# Learned estimates of DFT results for materials that may not exist (not simulated directly)

ML-r2SCAN run on ThTi2O6 [C2/c] finished: conduction-band polaron binding energy = 383 meV